Machine-learning estimates, not calculations

| crystal | functional | remark | work of separation [J/m²] |
|---|---|---|---|
| R-3m PtTe(0001) grown on R-3m Bi3Se4(0001) | ML-r²SCAN+rVV10 | - | 0.3 |
| Pnma IrGe(001) grown on C2/m yttrium disilicate (110) | ML-r²SCAN+rVV10 | this method failed a lab check: work of separation | 1.09 |